Machine-learning estimates, not calculations

Calculations on cubic ScPt(110) on top of half-Heusler LiZnN(110) with ML-r2SCAN+rVV10 (remark: this method failed a lab check: work of separation) yield a work of separation of 3.35 J/m².

With ML-r2SCAN+rVV10, we obtain for α-Al(110) on top of tetragonal YB4(100) a work of separation of 2.47 J/m².

With ML-r2SCAN+rVV10, we obtain for tetragonal TiAl(101) on top of hexagonal HfB2(11-20) a work of separation of 3.98 J/m².

With ML-r2SCAN+rVV10, we obtain for tetragonal Zr2Si(001) on top of hexagonal NbN(10-12) a work of separation of 4.83 J/m².

With ML-r2SCAN+rVV10, we obtain for I4/mcm W5Si3(100) on I41md NbAs(001) a work of separation of 4.37 J/m².

With ML-r2SCAN+rVV10, we obtain for Ni(111) on Nb-ended Nb2AlC(0001) (211 MAX structure) (remark: this method has passed no lab check, and failed one on pairs that react) a work of separation of 5.39 J/m².

Calculations on cubic SrMg(110) on top of cubic TiRu(100) with ML-r2SCAN+rVV10 yield a work of separation of 2.74 J/m².

With ML-r2SCAN+rVV10, we obtain for Pm-3m PdCu3(100) on Fm-3m ZrN(100) a work of separation of 2.56 J/m².

With ML-r2SCAN+rVV10, we obtain for tetragonal Mo3B2(201) on top of hexagonal Zr(0001) a work of separation of 4.67 J/m².

With ML-r2SCAN+rVV10, we obtain for Sr(001) on top of ZrSiO4(101) (remark: this method failed a lab check: a work of adhesion's change between two substrates) a work of separation of 1.39 J/m².

With ML-r2SCAN+rVV10, we obtain for face-centered cubic Ag(100) on top of cubic Mo3Ga(111) a work of separation of 2.68 J/m².

With ML-r2SCAN+rVV10, we obtain for hexagonal TaS2(0001) on top of cubic ZrN(100) a work of separation of 1.97 J/m².

Calculations on RuAl(110) on top of 4H-type SiC(11−20) with ML-r2SCAN+rVV10 (remark: this method failed its lab check) yield a work of separation of 3.56 J/m².

Calculations on Na(110) on top of PtSi(011) with ML-r2SCAN+rVV10 (remark: this method has passed no lab check, and failed one on pairs that react) yield a work of separation of 1.6 J/m².

Calculations on trigonal Ti6O(0001) on top of monoclinic Pd5B2(201) with ML-r2SCAN+rVV10 yield a work of separation of 4.71 J/m².

With ML-r2SCAN+rVV10, we obtain for Pnma Ru2Si(100) on P-3m1 SrMg2Sb2(0001) (remark: this method failed a lab check: work of separation) a work of separation of 2.36 J/m².

Calculations on orthorhombic Zr2Se(100) on top of cubic C(110) with ML-r2SCAN+rVV10 (remark: this method failed a lab check: work of separation) yield a work of separation of 3.03 J/m².

With ML-r2SCAN+rVV10, we obtain for orthorhombic NiGe(001) on top of 1T-PdTe2(0001) a work of separation of 1.21 J/m².

Calculations on cubic RuAl(110) on top of half-Heusler YNiSb(110) with ML-r2SCAN+rVV10 (remark: this method failed a lab check: work of separation) yield a work of separation of 2.8 J/m².

With ML-r2SCAN+rVV10, we obtain for F-43m ZnTe(110) on P4mm BaTiO3(210) a work of separation of 0.75 J/m².

With ML-r2SCAN+rVV10, we obtain for cubic Ar(110) on top of tetragonal CuInSe2(101) a work of separation of 0.16 J/m².

Calculations on Pm-3m NiAl(110) on I-42d CuGaSe2(110) with ML-r2SCAN+rVV10 (remark: this method failed a lab check: work of separation) yield a work of separation of 1.13 J/m².

With ML-r2SCAN+rVV10, we obtain for cubic Ta3Al2C(100) on top of rhombohedral GaF3(01-12) (remark: this method failed a lab check: work of separation) a work of separation of 1.8 J/m².

With ML-r2SCAN+rVV10, we obtain for P63/mmc LaSeF(0001) on P21/c PrCuS2(001) a work of separation of 0.97 J/m².